Estimated by a model fitted to DFT

Calculations on hexagonal cadmium sulfide (10-10) with a platinum manganese (001) overlayer with ML-estimated r2SCAN+rVV10 (remark: this method failed a lab check: work of separation) yield an ideal work of separation (W_sep) of 1.26 J/m^2.
With ML-estimated r2SCAN+rVV10, we obtain for potassium bromide (110) with a gallium selenide (0001) (P63/mmc) overlayer an ideal work of separation (W_sep) of 0.2 J/m^2.
Calculations on gold (001) on yttrium orthovanadate (110) (zircon type) with ML-estimated r2SCAN+rVV10 (remark: this method failed a lab check: a work of adhesion's change between two substrates) yield a separation work of 0.57 J/m^2.
Calculations on barium peroxide (110) with a thallium indium ditelluride (110) overlayer with ML-estimated r2SCAN+rVV10 yield an ideal work of separation (W_sep) of 0.4 J/m^2.
Calculations on Ti3Ge (110) with a pentaniobium trisilicide (110) overlayer with ML-estimated r2SCAN+rVV10 yield an ideal work of separation (W_sep) of 4.17 J/m^2.
Calculations on BiAlO3 (11-20) with a dititanium oxide (01-11) overlayer with ML-estimated r2SCAN+rVV10 (remark: this method failed a lab check: work of separation) yield an ideal work of separation (W_sep) of 3.61 J/m^2.
With ML-estimated r2SCAN+rVV10, we obtain for Nb3Au (100) with a holmium monosulfide (100) overlayer an ideal work of separation (W_sep) of 2.21 J/m^2.
With ML-estimated r2SCAN+rVV10, we obtain for Fm-3m Pb(110) on Fm-3m InTe(100) an ideal work of separation (W_sep) of 0.68 J/m^2.
With ML-estimated r2SCAN+rVV10, we obtain for I4/mcm Zr2Si(001) on Im-3m Mo(100) an ideal work of separation (W_sep) of 4.55 J/m^2.
With ML-estimated r2SCAN+rVV10, we obtain for SrCuAs (11-20) with a MgCu2 (111) overlayer (remark: this method failed a lab check: work of separation) an ideal work of separation (W_sep) of 1.97 J/m^2.
With ML-estimated r2SCAN+rVV10, we obtain for Co2MnGa (100) with a silver (100) overlayer an ideal work of separation (W_sep) of 3.31 J/m^2.
With ML-estimated r2SCAN+rVV10, we obtain for Pb(001) on HfN(110) (rock salt structure) (remark: this method has passed no lab check, and failed one on pairs that react) a separation work of 1.92 J/m^2.
Calculations on manganese aluminum (001) with a rhenium (0001) overlayer with ML-estimated r2SCAN+rVV10 yield an ideal work of separation (W_sep) of 4.6 J/m^2.
With ML-estimated r2SCAN+rVV10, we obtain for beryllium selenide (100) with a barium hexafluorostannate (10-10) overlayer an ideal work of separation (W_sep) of 0.84 J/m^2.
Calculations on barium (110) on molybdenum mononitride (10−11) (δ-MoN type) with ML-estimated r2SCAN+rVV10 (remark: this method has passed no lab check, and failed one on pairs that react) yield a separation work of 1.96 J/m^2.
Calculations on hexagonal cobalt (0001) with a Pt2Ge3 (001) overlayer with ML-estimated r2SCAN+rVV10 yield an ideal work of separation (W_sep) of 2.98 J/m^2.
Calculations on titanium trialuminide (001) with a Ti3AlC (110) overlayer with ML-estimated r2SCAN+rVV10 yield an ideal work of separation (W_sep) of 3.64 J/m^2.
With ML-estimated r2SCAN+rVV10, we obtain for Ba5Ta4O15 (0001) with an YbPd (111) overlayer (remark: this method failed a lab check: work of separation) an ideal work of separation (W_sep) of 1.25 J/m^2.
Calculations on PdCu3 (100) with a ZrRu (100) overlayer with ML-estimated r2SCAN+rVV10 yield an ideal work of separation (W_sep) of 3.91 J/m^2.
With ML-estimated r2SCAN+rVV10, we obtain for hafnium disilicide (010) with a PdCu3 (100) overlayer an ideal work of separation (W_sep) of 4.39 J/m^2.
Calculations on gallium(II) sulfide (0001) with a BaMg2Bi2 (10-11) overlayer with ML-estimated r2SCAN+rVV10 yield an ideal work of separation (W_sep) of 0.33 J/m^2.
Calculations on ruthenium aluminide (110) on beryllium aluminate (100) (olivine type) with ML-estimated r2SCAN+rVV10 (remark: this method failed a lab check: a work of adhesion's change between two substrates) yield a separation work of 1.55 J/m^2.
With ML-estimated r2SCAN+rVV10, we obtain for R-3m Y2C(0001) on P42/mnm Ti2N(110) an ideal work of separation (W_sep) of 2.24 J/m^2.
With ML-estimated r2SCAN+rVV10, we obtain for hexagonal carbon (0001) with a trititanium aluminide (0001) overlayer an ideal work of separation (W_sep) of 1.25 J/m^2.
Calculations on trinickel silicide (100) with a neodymium antimonide (100) overlayer with ML-estimated r2SCAN+rVV10 yield an ideal work of separation (W_sep) of 2.66 J/m^2.
Calculations on Pbcn Mo2C(101) on R-3m RbDyO2(0001) with ML-estimated r2SCAN+rVV10 (remark: this method failed a lab check: work of separation) yield an ideal work of separation (W_sep) of 0.53 J/m^2.
Calculations on bismuth trifluoride (101) with a SrCaSi (001) overlayer with ML-estimated r2SCAN+rVV10 yield an ideal work of separation (W_sep) of 2.46 J/m^2.
Calculations on Ba3As14 (010) with a ruthenium diboride (110) overlayer with ML-estimated r2SCAN+rVV10 (remark: this method failed a lab check: work of separation) yield an ideal work of separation (W_sep) of 1.21 J/m^2.
With ML-estimated r2SCAN+rVV10, we obtain for SrMg2N2 (0001) with a ditantalum nitride (10-10) overlayer (remark: this method failed a lab check: work of separation) an ideal work of separation (W_sep) of 2.25 J/m^2.
With ML-estimated r2SCAN+rVV10, we obtain for Pm-3m VTc(111) on Pnma AlO2H(100) (remark: this method failed a lab check: work of separation) an ideal work of separation (W_sep) of 0.82 J/m^2.
Calculations on Pnma YF3(101) on R-3 YI3(0001) with ML-estimated r2SCAN+rVV10 yield an ideal work of separation (W_sep) of 0.19 J/m^2.
Calculations on LaRh (010) with a Ru2Si (001) overlayer with ML-estimated r2SCAN+rVV10 yield an ideal work of separation (W_sep) of 2.98 J/m^2.